Learned estimates of DFT results (not first-principles results)

Compound, Space group, Case, Method, Remark, Result
AgSn₂, P2₁/m, (101̄) surface, ML-r²SCAN, -, E_surf 0.47 J/m^2
Cd₂GeS₄, Pnma, germanium on the sulfur site, ML-HSE06, further charges may be stable, transition level ε(1+/0) measured from the VBM 1.50 eV